ML-r2SCAN predicts that the neutral point defect V_Si in SrSiN₂ in Cmce, no. 64 (Si-rich conditions) has a defect formation energy of 8.81 eV.
ML-r²SCAN+rVV10 with HSE06 band edges gives Ir(001) on GaN(10−10) (wurtzite structure) an electron barrier of 1.65 eV.
ML-HSE06 gives the point defect N_O in Ge(SeO₃)₂ in P2₁/c, no. 14 (remark: further charges may be stable) a transition level above valence band (0/-1) of 2.53 eV.
ML-r2SCAN predicts that a film of crystalline TaZrC₂ on ZrO₂ (remark: a learned potential made the glass; this method failed a lab check) has an effective work function of 3.87 eV.
ML-r2SCAN gives amorphous Mo-B-W (33 at.% B and 15 at.% W, balance Mo) (remark: a learned potential made the glass; the modulus is about 15% above a fully relaxed glass's) a Young's modulus of 258 GPa.
ML-r2SCAN predicts that TiPd₆Cu₂ in C2/m, no. 12 has an energy of formation of -0.33 eV/atom.
ML-r2SCAN gives V5TiMn6 in Immm an estimated band gap of 0.00 eV.
ML-r²SCAN+rVV10 gives monolayer BiOI on CoSi2(111) a unrelaxed work of separation of 0.28 J/m².
ML-HSE06 gives Gd₁₁Y₅O₂₄ in C2, no. 5 a hole mass of 5.8 m_e.
ML-r²SCAN+rVV10 predicts that amorphous gallium zirconium boron oxide (Zr/(Ga+Zr+B) = 0.21, B/(Ga+Zr+B) = 0.07) (remark: a learned potential made the glass) has a density of 5.07 g/cm³.
ML-r²SCAN+U predicts that the (021) surface of Mn2AsPO7 in Cm (from the bulk band edges) has an ionization energy of 6.78 eV.
ML-r²SCAN+rVV10 predicts that Ga₄BiSb₂Te in I-42m, no. 121 has an energy of formation of -0.10 eV/atom.